Machine-learning estimates, not calculations

At the estimated r²SCAN+rVV10 level, Fm-3m Fe3Si(111) on Fm-3m BaSe(100) (remark: this method failed a lab check: work of separation) shows a work of separation of 1.14 J/m². At the estimated r²SCAN+rVV10 level, hexagonal MoC (11-20) with a cubic TmAu (111) overlayer shows a work of separation of 3.18 J/m². At the estimated r²SCAN+rVV10 level, hexagonal LaSeF (10-10) with a tetragonal TiAlN2 (001) [rock salt (100)] overlayer (remark: this method failed a lab check: work of separation) shows a work of separation of 0.98 J/m². According to estimated r²SCAN+rVV10, P42/mnm TiO2(100) on Fddd RuAl2(111) has a work of separation of 1.62 J/m². According to estimated r²SCAN+rVV10, F-43m CdS(110) on P4/nmm LaCuOSe(100) has a work of separation of 0.64 J/m². According to estimated r²SCAN+rVV10, C15 PrMg2 (110) with a hexagonal TaS2 (0001) overlayer has a work of separation of 2.46 J/m². At the estimated r²SCAN+rVV10 level, cubic Laves phase ScNi2 (111) with a monoclinic CuAl (10-1) overlayer shows a work of separation of 3.71 J/m². According to estimated r²SCAN+rVV10, monoclinic SrBi2O4 (100) with a tetragonal Ti5Te4 (110) overlayer (remark: this method failed a lab check: work of separation) has a work of separation of 0.32 J/m². According to estimated r²SCAN+rVV10, tetragonal ZrO2 (100) with an orthorhombic BaAu2P4 (001) overlayer has a work of separation of 1.04 J/m². At the estimated r²SCAN+rVV10 level, orthorhombic BaBr2 (101) with a hexagonal GaN (10-10) overlayer shows a work of separation of 0.78 J/m². According to estimated r²SCAN+rVV10, tetragonal ZnSnP2 (110) with a cubic Ca (110) overlayer (remark: this method failed a lab check: work of separation) has a work of separation of 2.41 J/m². According to estimated r²SCAN+rVV10, tetragonal W2B (101) with a tetragonal WB (112) overlayer has a work of separation of 5.54 J/m². At the estimated r²SCAN+rVV10 level, cubic LaS (100) with a hexagonal TiB2 (0001) overlayer shows a work of separation of 2.67 J/m². According to estimated r²SCAN+rVV10, Y (0001) in contact with Ti5Si3 (10−10) (remark: this method has passed no lab check, and failed one on pairs that react) has a work of separation of 3.05 J/m². At the estimated r²SCAN+rVV10 level, α-W (110) with a tetragonal NbP (101) overlayer shows a work of separation of 4.48 J/m². According to estimated r²SCAN+rVV10, Pnma PdGe(101) on Fd-3m HfMo2(111) has a work of separation of 4.01 J/m².